Crystal; Method; Remark; Ideal work of separation [J/m2]
B-terminated HfB2(0001)–Rh(111) interface; ML-r2SCAN+rVV10; this method failed a lab check; 5.24
C54-type TiSi2(001)–Cd(0001) interface; ML-r2SCAN+rVV10; this method failed a lab check; 1.42
Sb(0001) on Al2O3(100) (β-gallia structure); ML-r2SCAN+rVV10; this method failed a lab check; 0.26
rutile-type GeO2(100)–Nb(110) interface; ML-r2SCAN+rVV10; this method failed a lab check; 3.78
anatase-type TiO2(101)–Pd(001) interface; ML-r2SCAN+rVV10; this method failed a lab check; 1.07
Rh(001) on LaScO3(001) (orthorhombic perovskite structure); ML-r2SCAN+rVV10; this method failed a lab check; 1.92
WO3(010)–Mo(110) interface; ML-r2SCAN+rVV10; this method failed a lab check; 1.85
NiGe(011)–Ni(111) interface; ML-r2SCAN+rVV10; this method failed a lab check; 3.01
N-terminated tungsten carbide-type TaN(10−12)–CuPd(110) interface; ML-r2SCAN+rVV10; this method failed a lab check; 2.15
BaO-terminated BaSnO3(001)–CuZn(110) interface; ML-r2SCAN+rVV10; this method failed a lab check; 0.71
rutile-type SiO2(100)–Na(110) interface; ML-r2SCAN+rVV10; this method failed a lab check; 0.31
Pb(001) on Al-ended AlB2(0001) (aluminium diboride structure); ML-r2SCAN+rVV10; this method failed a lab check; 1.02
B-terminated ReB2(0001)–Pd(111) interface; ML-r2SCAN+rVV10; this method failed a lab check; 3.32
In(101) on MoN(10−11) (δ-MoN structure); ML-r2SCAN+rVV10; this method failed a lab check; 2.09
HfN(110)–Rh(001) interface; ML-r2SCAN+rVV10; this method failed a lab check; 4.65
InTaO4(−111)–AgMg(110) interface; ML-r2SCAN+rVV10; this method failed a lab check; 1.52